# Properties predicted by machine learning for real and hypothetical materials (not calculations)

Rh2Ge on AlAs(001)
functional: ML-r2SCAN with HSE06 band edges
remark: this method failed a lab check
electron barrier height: 0.94 eV

Nb3Ir contact on AlGaAs2(001)
functional: ML-r2SCAN with HSE06 band edges
remark: this method failed a lab check
electron barrier height: 0.84 eV

TiCo2 on 4H-SiC(0001)
functional: ML-r2SCAN with HSE06 band edges
remark: this method failed a lab check
electron barrier height: 1.32 eV

Ti3Ga on GaN(10-10)
functional: ML-r2SCAN with HSE06 band edges
remark: this method failed a lab check
electron barrier height: 0.65 eV

HfAl3 contact on F-terminated diamond(110)
functional: ML-r2SCAN with HSE06 band edges
remark: this method failed a lab check
electron barrier height: 0.68 eV

MoAl5 contact on GaN(000-1)
functional: ML-r2SCAN with HSE06 band edges
remark: this method failed a lab check
electron barrier height: 0.44 eV

YIr2 contact on Si(111)
functional: ML-r2SCAN with HSE06 band edges
remark: this method failed a lab check
electron barrier height: 0.54 eV

V3Ir contact on β-Ga2O3(100)
functional: ML-r2SCAN with HSE06 band edges
remark: this method failed a lab check
electron barrier height: 0.27 eV

TiAl3 contact on AlGaN2(10-10)
functional: ML-r2SCAN with HSE06 band edges
remark: this method failed a lab check
electron barrier height: 1.39 eV

WSi2 contact on AlGaAs2(110)
functional: ML-r2SCAN with HSE06 band edges
remark: this method failed a lab check
electron barrier height: 0.85 eV

Tm contact on α-Ga2O3(0001)
functional: ML-r2SCAN with HSE06 band edges
remark: this method failed a lab check; 4f levels left out
electron barrier height: -0.01 eV

Ni3Ge on InAs(001)
functional: ML-r2SCAN with HSE06 band edges
remark: this method failed a lab check
electron barrier height: -0.31 eV

ZrN contact on SiGe(100)
functional: ML-r2SCAN with HSE06 band edges
remark: this method failed a lab check
electron barrier height: 0.77 eV

Ti3Pt5 contact on AlSb(001)
functional: ML-r2SCAN with HSE06 band edges
remark: this method failed a lab check
electron barrier height: 1.03 eV

Au3Cu contact on ZnSe(001)
functional: ML-r2SCAN with HSE06 band edges
remark: this method failed a lab check
electron barrier height: 1.22 eV

YZn12 contact on GaN(000-1)
functional: ML-r2SCAN with HSE06 band edges
remark: this method failed a lab check
electron barrier height: 1.27 eV

HfGa2 on AlGaSb2(001)
functional: ML-r2SCAN with HSE06 band edges
remark: this method failed a lab check
electron barrier height: 0.48 eV

ScNiSi contact on AlN(0001)
functional: ML-r2SCAN with HSE06 band edges
remark: this method failed a lab check
electron barrier height: 2.87 eV

LaPd5 contact on Si(100)
functional: ML-r2SCAN with HSE06 band edges
remark: this method failed a lab check
electron barrier height: 0.56 eV

BaGe on GaN(000-1)
functional: ML-r2SCAN with HSE06 band edges
remark: this method failed a lab check
electron barrier height: 1.63 eV

RhO2 on AlGaN2(10-10)
functional: ML-r2SCAN with HSE06 band edges
remark: this method failed a lab check
electron barrier height: 2.56 eV

Yb3Ge5 contact on Si(100)
functional: ML-r2SCAN with HSE06 band edges
remark: this method failed a lab check
electron barrier height: 0.15 eV

HfCo contact on GaN(10-10)
functional: ML-r2SCAN with HSE06 band edges
remark: this method failed a lab check
electron barrier height: 0.65 eV

AuIn2 contact on Ga2AsSb(110)
functional: ML-r2SCAN with HSE06 band edges
remark: this method failed a lab check
electron barrier height: 0.25 eV